Estimated by a model fitted to DFT

fcc Ni(110)/hexagonal PtSb(10-11) interface by surrogate r2SCAN+rVV10 → separation work 3.06 J m⁻²
δ-NbN(100)/tetragonal MoO2(001) interface by surrogate r2SCAN+rVV10 → separation work 2.09 J m⁻²
Pm-3m CoGa(111) on Pm-3m YbIn(111) by surrogate r2SCAN+rVV10 → separation work 2.96 J m⁻²
cubic BeS(110)/rhombohedral MgPdF6(01-12) interface by surrogate r2SCAN+rVV10 → separation work 0.81 J m⁻²
Pm-3m SrMg(110) on Fm-3m Xe(110) by surrogate r2SCAN+rVV10 (remark: this method failed a lab check: work of separation) → separation work 0.15 J m⁻²
cubic RhSi(110)/cubic Ca3BiN(110) interface by surrogate r2SCAN+rVV10 (remark: this method failed a lab check: work of separation) → separation work 2.05 J m⁻²
orthorhombic Pd2B(110)/hexagonal Tb(0001) interface by surrogate r2SCAN+rVV10 → separation work 3.67 J m⁻²
trigonal SrMg2N2(0001)/hexagonal CdSe(10-10) interface by surrogate r2SCAN+rVV10 → separation work 0.73 J m⁻²
tetragonal ZrO2(101)/tetragonal InGaSb2(112) [zincblende (110)] interface by surrogate r2SCAN+rVV10 → separation work 0.55 J m⁻²
orthorhombic Ba2PdF6(100)/tetragonal LaOBr(001) interface by surrogate r2SCAN+rVV10 → separation work 0.91 J m⁻²
Im-3m Li(100) on Fm-3m KCl(100) by surrogate r2SCAN+rVV10 (remark: this method failed a lab check: work of separation) → separation work 0.21 J m⁻²
tetragonal WSi2(001)/trigonal CaI2(0001) interface by surrogate r2SCAN+rVV10 (remark: this method failed a lab check: work of separation) → separation work 0.29 J m⁻²